ML estimates for materials that may not exist (not calculations):

With ML-r2SCAN+rVV10 with HSE06 band edges, we obtain for P63/mmc Zr2InN(0001) on Pa-3 SrN2O6(100) (remark: this method failed a lab check) an electron Schottky barrier of 1.03 eV.